Learned estimates of DFT results (not first-principles results):

Formula, Space group, Theory, Result
Zr4IN5, P-31m, ML-r²SCAN+rVV10, hole density of states mass 1.15 m_e
Au5 O4 Sr1, P4/mmm, ML-DFT (r2SCAN), wavelength (dip in reflectance) 547 nm